Machine-learning estimates, not calculations

CsCl-type ThTe(110)/tetragonal SnO2(110) / surrogate r²SCAN+rVV10 (remark: this method failed a lab check: work of separation) / work of separation W_sep: 2.59 J/m2
fcc Au(111)/CsCl-type PrHg(110) / surrogate r²SCAN+rVV10 / work of separation W_sep: 2.41 J/m2